Machine-learning estimates, not calculations

Compound & Theory & Remark & Work of separation [J/m²] \\
\hline
bcc V(110)/hexagonal ZrB₂(0001) interface & estimated r²SCAN+rVV10 & - & 6.69 \\
Pm-3m NiAl(110) on Pnma SrZrO3(010) & estimated r²SCAN+rVV10 & this method failed a lab check: work of separation & 1.39 \\
rock-salt ThSe(100)/orthorhombic SrNbO₃(010) interface & estimated r²SCAN+rVV10 & - & 2.18 \\
P42/mnm SnO2(100) on P21 Te2O5(100) & estimated r²SCAN+rVV10 & - & 1.49 \\
tetragonal Hf₃Si₂(100)/trigonal CaMg₂N₂(101̄1) interface & estimated r²SCAN+rVV10 & this method failed a lab check: work of separation & 2.35 \\
tetragonal Ta₂Ni(110)/rhombohedral RbNdSe₂(101̄4) interface & estimated r²SCAN+rVV10 & this method failed a lab check: work of separation & 1.85 \\
trigonal Zr₅Te₆(101̄0)/bcc Nb(110) interface & estimated r²SCAN+rVV10 & - & 2.57 \\
cubic La(111)/rhombohedral SrSn₂As₂(0001) interface & estimated r²SCAN+rVV10 & - & 1.34 \\
cubic Ni₃Ge(110)/pyrochlore Bi₂Ir₂O₇(110) interface & estimated r²SCAN+rVV10 & - & 3.11 \\
cubic Cu₃TaSe₄(110)/cubic AlP(100) interface & estimated r²SCAN+rVV10 & - & 0.82 \\
orthorhombic CoB(001)/monoclinic Sb₂AsS₂(201̄) interface & estimated r²SCAN+rVV10 & this method failed a lab check: work of separation & 1.94 \\
tetragonal CoGa₃(111)/corundum-type Mg₄Nb₂O₉(0001) interface & estimated r²SCAN+rVV10 & this method failed a lab check: work of separation & 0.99 \\
orthorhombic Ta₅B₆(010)/cubic Nb₃Al₂C(100) interface & estimated r²SCAN+rVV10 & - & 4.76 \\
Ru(0001)–N-terminated Ta₂N(1̄21̄1) interface & estimated r²SCAN+rVV10 & this method has passed no lab check, and failed one on pairs that react & 4.46 \\
CrB-type TaB(111)/fcc Cu(100) interface & estimated r²SCAN+rVV10 & - & 3.7 \\
P63/mmc Ti2AlN(0001) on F-43m BeSe(110) & estimated r²SCAN+rVV10 & this method failed a lab check: work of separation & 2.36 \\
Zr(0001)–rutile-structured TiO₂(100) interface & estimated r²SCAN+rVV10 & this method failed a lab check: a work of adhesion's change between two substrates & 2.78 \\
P6/mmm NbAu2(10-11) on P63/mmc Nb4AlC3(0001) & estimated r²SCAN+rVV10 & - & 4.37 \\
Pnma ZrPtGe(001) on I41/amd Sn(100) & estimated r²SCAN+rVV10 & - & 2.21 \\
CoAl(110) on Ta3N5(011) (pseudobrookite structure) & estimated r²SCAN+rVV10 & this method failed its lab check & 1.64 \\
AlB2-type ThNi₂(101̄0)/tetragonal AgIn₅Se₈(001) interface & estimated r²SCAN+rVV10 & this method failed a lab check: work of separation & 1.94 \\
Pt(001) on Ni2Si(210) (Co2Si structure) & estimated r²SCAN+rVV10 & this method has passed no lab check, and failed one on pairs that react & 4.45 \\
rhombohedral MoS₂(0001)/orthorhombic BaTiO₃(100) interface & estimated r²SCAN+rVV10 & - & 0.6 \\
trigonal PtSe₂(0001)/cubic GeTe(111) interface & estimated r²SCAN+rVV10 & this method failed a lab check: work of separation & 0.35 \\